Properties predicted by machine learning (not simulated directly).

When the TaN(11-20) (P-6m2)/LaCuOSe(100) interface is calculated with ML-r2SCAN+rVV10 with HSE06 band edges (remark: this method failed a lab check), the φ_Bn is 1.14 eV.
We ran ML-r2SCAN+rVV10 on the (101) surface of LiCuAl2Te4 (I-4) and found that its E_surf is 0.51 J/m^2.
When v_Te migration in Ge1 Te1 (Pnma) (ion charge: -2, path: the easiest) is calculated with ML-HSE06 on a learned potential's paths, the migration barrier is 0.51 eV.
We ran ML-RPBE on the rocksalt CeTe (100) surface and found that its *CH3 adsorption energy ΔE from RPBE is 0.86 eV.
When the (10-11) surface of Mg15Co (P-6m2) is calculated with ML-r²SCAN, the vacuum work function is 3.71 eV.
We ran ML-r²SCAN on HfSn on GaSb(110) and found that its interfacial energy per unit area (γ_int) is 0.46 J/m^2.
We ran ML-r²SCAN on the Ba3 Cu3 Ir2 (010) surface (Cmcm) and found that its S adsorption energy (r2SCAN) is -2.70 eV.
When the a-SiO2/a-HfO2 interface with Ra–Y oxide interlayer (cation ratio 50:50) is calculated with ML-r²SCAN (remark: a learned potential made the glass; this method failed a lab check; the HfO2 is largely crystalline), the change in threshold voltage is -0.802 V.
When Sr2SeO5 (Pbcn) is calculated with ML-r2SCAN+U, the bulk modulus B_0 is 88 GPa.
When paired Rh-on-Pd and Pd-on-Rh antisites in Pd1 Rh1 (P4/mmm) (charge: 0) is calculated with ML-r²SCAN, the swap energy ΔE_swap for two nearby atoms is 0.05 eV.
We ran ML-r²SCAN on a dilute Si solute in Pt (Fm-3m) and found that its solution enthalpy referenced to the pure solute element is -1.40 eV.
We ran an ML model of a learned potential on amorphous Si35As4S61 and found that its specific mass is 1.79 g/cm^3.